Formula, Symmetry, Functional, Result
NaTl2Sc3F12, R-3m, ML-r2SCAN shifted to the HSE06 gap + SOC, nc(589 nm) 1.58
Zn3V4(AsO4)6, P-1, ML-r2SCAN+U and HSE06, highest infrared intensity among the vibrational modes 3210 km/mol
NaMgPd3Hg4, P6/mmm, ML-DFT (r2SCAN), product of resistivity and electron mean free path along the least favourable axis 17.4 ×10⁻¹⁶ Ω m²
Ti6SiSb3S, P2_1, ML-DFT (r2SCAN), L* 74.0
MoCr2Ge, Ama2, ML-DFT (r2SCAN), Drude plasma energy (maximum over directions) 4.01 eV
ZrZn7Ge4B8Rh20, Cmm2, ML-DFT (r2SCAN), interband ε2 at 1.5 eV 22.3
HVPt2, P4/mmm, ML-DFT (r2SCAN), width of the magnon spectrum 348 meV
IrBe2Al, Fm-3m, ML-DFT (r2SCAN), transport spin polarisation 15 %